Output of a DFT surrogate for known or invented materials

triclinic KTlSb2As2O9 (P1), at 300 kelvin
functional: ML-r2SCAN
kL (no isotope scattering): 0.62 W/m·K